We used a machine-learned model to estimate what the named method would give for every value below; these are not calculations or measurements. Some random noise has been added.

ML-estimated r2SCAN | an interstitial S atom at an interface site in the Na/Si(001) stack (remark: an idealized interface) | dopant segregation energy (positive if the dopant prefers the semiconductor interior to every interface site) | about -4.7 eV
In this work, the interfacial segregation energy (energy at the preferred interface site, taking the semiconductor interior as zero) for a substitutional B atom in the interfacial region of Na/SiGe(001) (remark: an idealized interface) at the ML-estimated r2SCAN level is 0.02 eV.
For an extra Cl atom between lattice sites at the Ge(001) face beneath a layer of VNi2 (relaxed from COD 1523674) (remark: an idealized interface), the segregation energy per dopant atom expected from ML-estimated r2SCAN is -2.3 eV.
For the relaxed film-substrate work of separation of an overlayer of Cr(110) on Ta-ended TaN(0001) (tungsten carbide structure) with 2.7e14 B atoms per square centimetre at the buried interface (remark: this method has passed no lab check, and failed one on pairs that react), ML-estimated r2SCAN+rVV10 yields 5.2 J/m².
For the binding energy (energy released when two neutral defects form a neutral pair) for the first-neighbour pair formed by S at a site normally held by O and the Sc_i defect in ZnO (P63mc), the ML-estimated HSE06 value is -0.1 eV.
For the pair binding energy (neutral charge states, negative if unbound) for a single Ti vacancy as a nearest neighbour of substitutional Cr on the Ti site in anatase TiO2, the ML-estimated HSE06 value is about 1.68 eV.
When an extra Au atom between lattice sites paired with one Al atom in an interstitial position at nearest-neighbour distance in bulk 2H-WSe2 is treated with ML-estimated HSE06, the pair stabilization energy (energy saved by combining two neutral defects into a neutral complex) is about 0.9 eV.
For the total binding energy (fully separated minus clustered, neutral charge states throughout) for a vacant site bordered by one As and one S in substitutional positions in Si (Fd-3m), the ML-estimated HSE06 value is 4.7 eV.
